Estimates, from a fitted model

compound | ML-estimated highest Raman-active frequency [THz]
RbP3S8 [C2/c]: 18.9
Ti0.6W0.4: 8.82
CdIn2PbSe5: 6.32
K3S4O: 24.8
Tl6In2Sb2Te7Se2: 5.48
CsClF6: 20.3
Ir0.28Cr0.72O2: 23.0
DyAl3C3: 23.7